ML-DFT (r2SCAN) gives amorphous HfSiO4 with a Lu metal gate, with 7 interfacial O atoms per nm² (remark: a learned potential made the glass; this method failed a lab check) an effective work function of 3.64 eV.
ML-DFT (r2SCAN) gives amorphous ZrO2 with a Sn metal gate (remark: a learned potential made the glass; this method failed a lab check) an effective work function of 4.21 eV.
ML-DFT (r2SCAN) gives CrSr on amorphous HfO2 (remark: a learned potential made the glass; this method failed a lab check) an effective work function of 3.27 eV.
ML-DFT (r2SCAN) gives amorphous ZrO2 with a Cr3V metal gate (remark: a learned potential made the glass; this method failed a lab check) an effective work function of 4.05 eV.
ML-DFT (r2SCAN) predicts that amorphous HfO2 with a Rh3Sn metal gate (remark: a learned potential made the glass; this method failed a lab check) has an effective work function of 4.52 eV.
ML-DFT (r2SCAN) gives amorphous Al2O3 with a ZrOs metal gate (remark: a learned potential made the glass; this method failed a lab check) an effective work function of 3.66 eV.
ML-DFT (r2SCAN) gives amorphous ZrO2 with a largely disordered Zn3Ir metal gate (remark: a learned potential made the glass; this method failed a lab check) an effective work function of 3.98 eV.
ML-DFT (r2SCAN) gives amorphous ZrO2 with a crystalline Ru3AlC4 metal gate, with 7 interfacial O atoms per nm² (remark: a learned potential made the glass; this method failed a lab check) an effective work function of 4.25 eV.
ML-DFT (r2SCAN) predicts that Tc3Cu on amorphous ZrO2 (remark: a learned potential made the glass; this method failed a lab check) has an effective work function of 4.20 eV.
ML-DFT (r2SCAN) predicts that amorphous ZrO2 with a crystalline Ir3Mo metal gate, with 2 interfacial O atoms per nm² (remark: a learned potential made the glass; this method failed a lab check) has an effective work function of 4.85 eV.
ML-DFT (r2SCAN) predicts that amorphous HfSiO4 with a PdZr metal gate (remark: a learned potential made the glass; this method failed a lab check) has an effective work function of 4.01 eV.
ML-DFT (r2SCAN) predicts that amorphous ZrO2 with a Mo3Ir metal gate (remark: a learned potential made the glass; this method failed a lab check) has an effective work function of 4.13 eV.